Machine-learning estimates for possibly hypothetical materials (not calculations)

Crystal & Space group & Functional & Remark & Result \\
\hline
SrPb$_2$Zn$_2$In$_2$ & R-3m & ML-r2SCAN & - & mean interband ε2 from 800 to 2500 nm 38.6 \\
NbO(110) (Pm-3m) contact to Sb$_2$Te$_2$Se(0001) (R-3m) & - & ML-r2SCAN+rVV10 with HSE06 band edges & this method failed a lab check & hole barrier 0.52 eV \\